Surrogate-model predictions

1. Pm-3m PrMg(100) on P63/mmc Os(10-11): surrogate r²SCAN+rVV10 ideal work of separation 3.9 J/m²
2. Fd-3m Ge(100)/P42/mnm FeGa3(001) junction: surrogate r²SCAN+rVV10 ideal work of separation 2.1 J/m²